Surrogate-model predictions

compound  symmetry  case  method  result
IGZO  No. 10  barium on the indium site complexed with barium on the indium site, an ordered alloy  ML-predicted DFT-HSE06  pair binding energy for Ba<sub>In</sub><sup>0</sup> + Ba<sub>In</sub><sup>+1</sup> ⇌ (Ba<sub>In</sub>–Ba<sub>In</sub>)<sup>+1</sup> (energy cost of separating the pair) 0.64 eV
cubic Sc2O3  Ia-3  C on O's site next to Mg on Sc's site  ML-DFT-HSE06  pair binding energy for C<sub>O</sub><sup>+6</sup> + Mg<sub>Sc</sub><sup>-1</sup> ⇌ (C<sub>O</sub>–Mg<sub>Sc</sub>)<sup>+5</sup> (energy cost of separating the pair) 2.34 eV
rutile tin dioxide  -  lithium interstitial defect complexed with silicon on the tin site  ML-DFT-HSE06  pair binding energy for Si<sub>Sn</sub><sup>0</sup> + Li<sub>i</sub><sup>+1</sup> ⇌ (Si<sub>Sn</sub>–Li<sub>i</sub>)<sup>+1</sup> (energy cost of separating the pair) 0.35 eV
cubic yttria  No. 206  lutetium on the yttrium site complexed with aluminum on the yttrium site  ML-predicted DFT-HSE06  pair binding energy for E<sub>F</sub> at midgap (energy cost of separating the pair) 0.11 eV
hafnium silicate  No. 141  cobalt interstitial defect complexed with antisite silicon on the hafnium sublattice  estimated DFT-HSE06  pair binding energy for Si<sub>Hf</sub><sup>-2</sup> + Co<sub>i</sub><sup>+1</sup> ⇌ (Si<sub>Hf</sub>–Co<sub>i</sub>)<sup>-1</sup> (energy cost of separating the pair) 2.72 eV
alpha-Al2O3  R-3c  In on Al's site next to Ti on Al's site  estimated DFT-HSE06  pair binding energy for In<sub>Al</sub><sup>-2</sup> + Ti<sub>Al</sub><sup>-1</sup> ⇌ (In<sub>Al</sub>–Ti<sub>Al</sub>)<sup>-3</sup> (energy cost of separating the pair) -0.23 eV
HfZrO4  Pc  P on O's site next to interstitial N, an ordered alloy  estimated DFT-HSE06  pair binding energy for P<sub>O</sub><sup>+5</sup> + N<sub>i</sub><sup>+1</sup> ⇌ (P<sub>O</sub>–N<sub>i</sub>)<sup>+6</sup> (energy cost of separating the pair) 1.27 eV
gallium nitride  -  chlorine interstitial defect complexed with tin on the gallium site  ML-DFT-HSE06  pair binding energy for E<sub>F</sub> at midgap (energy cost of separating the pair) -0.61 eV
rutile germania  No. 136  carbon on the germanium site complexed with arsenic on the germanium site  surrogate DFT-HSE06  pair binding energy for As<sub>Ge</sub><sup>+1</sup> + C<sub>Ge</sub><sup>0</sup> ⇌ (As<sub>Ge</sub>–C<sub>Ge</sub>)<sup>+1</sup> (energy cost of separating the pair) 0.33 eV
CuAu-I ordered As<sub>2</sub>GaIn  -  missing gallium atom complexed with barium on the indium site, an ordered alloy  estimated DFT-HSE06  pair binding energy for E<sub>F</sub> at midgap (energy cost of separating the pair) 0.85 eV
hexagonal lanthana  No. 164  scandium on the lanthanum site complexed with phosphorus on the oxygen site  ML-predicted DFT-HSE06  pair binding energy for E<sub>F</sub> at the CBM (energy cost of separating the pair) 0.37 eV
3C-silicon carbide  -  missing carbon atom complexed with tungsten on the silicon site  estimated DFT-HSE06  pair binding energy for neutral pair from neutral constituents (energy cost of separating the pair) 3.03 eV
rutile titanium dioxide  No. 136  fluorine interstitial defect complexed with a cobalt interstitial defect  ML-DFT-HSE06  pair binding energy for Co<sub>i</sub><sup>+3</sup> + F<sub>i</sub><sup>+1</sup> ⇌ (Co<sub>i</sub>–F<sub>i</sub>)<sup>+4</sup> (energy cost of separating the pair) 0.13 eV
h-boron nitride  -  beryllium interstitial defect complexed with oxygen on the nitrogen site  ML-DFT-HSE06  pair binding energy for O<sub>N</sub><sup>0</sup> + Be<sub>i</sub><sup>0</sup> ⇌ (O<sub>N</sub>–Be<sub>i</sub>)<sup>0</sup> (energy cost of separating the pair) 0.77 eV
carbon  No. 227  nickel interstitial defect complexed with an aluminum substitutional  surrogate DFT-HSE06  pair binding energy for Al<sub>C</sub><sup>-1</sup> + Ni<sub>i</sub><sup>+1</sup> ⇌ (Al<sub>C</sub>–Ni<sub>i</sub>)<sup>0</sup> (energy cost of separating the pair) 1.91 eV
diamond cubic Si  Fd-3m  Se on Si's site next to interstitial vanadium (V, which isn't a vacancy)  estimated DFT-HSE06  pair binding energy for neutral pair from neutral constituents (energy cost of separating the pair) 1.23 eV
gallium arsenide  -  tin on the gallium site complexed with chlorine on the arsenic site  ML-estimated DFT-HSE06  pair binding energy for Cl<sub>As</sub><sup>+1</sup> + Sn<sub>Ga</sub><sup>+1</sup> ⇌ (Cl<sub>As</sub>–Sn<sub>Ga</sub>)<sup>+2</sup> (energy cost of separating the pair) -0.12 eV
o-hafnia  No. 29  beryllium interstitial defect complexed with carbon on the hafnium site  ML-DFT-HSE06  pair binding energy for C<sub>Hf</sub><sup>-4</sup> + Be<sub>i</sub><sup>-2</sup> ⇌ (C<sub>Hf</sub>–Be<sub>i</sub>)<sup>-6</sup> (energy cost of separating the pair) 2.2 eV
2H-molybdenum disulphide  -  sodium on the molybdenum site complexed with potassium on the molybdenum site  estimated DFT-HSE06  pair binding energy for K<sub>Mo</sub><sup>-1</sup> + Na<sub>Mo</sub><sup>-1</sup> ⇌ (K<sub>Mo</sub>–Na<sub>Mo</sub>)<sup>-2</sup> (energy cost of separating the pair) 1.89 eV
beta-gallium(III) oxide  No. 12  missing gallium atom complexed with carbon on the oxygen site  estimated DFT-HSE06  pair binding energy for neutral pair from neutral constituents (energy cost of separating the pair) 5.95 eV
monoclinic zirconium dioxide  -  tungsten on the zirconium site complexed with carbon on the zirconium site  ML-DFT-HSE06  pair binding energy for C<sub>Zr</sub><sup>0</sup> + W<sub>Zr</sub><sup>+1</sup> ⇌ (C<sub>Zr</sub>–W<sub>Zr</sub>)<sup>+1</sup> (energy cost of separating the pair) 0.7 eV
sphalerite (zinc sulphide)  -  beryllium interstitial defect complexed with scandium on the zinc site  ML-DFT-HSE06  pair binding energy for neutral pair from neutral constituents (energy cost of separating the pair) 0.59 eV
wurtzite AlN  P63mc  Be on Al's site next to interstitial C  ML-DFT-HSE06  pair binding energy for Be<sub>Al</sub><sup>-1</sup> + C<sub>i</sub><sup>+1</sup> ⇌ (Be<sub>Al</sub>–C<sub>i</sub>)<sup>0</sup> (energy cost of separating the pair) 1.93 eV
indium phosphide  -  copper interstitial defect complexed with oxygen on the phosphorus site  ML-DFT-HSE06  pair binding energy for neutral pair from neutral constituents (energy cost of separating the pair) 0.67 eV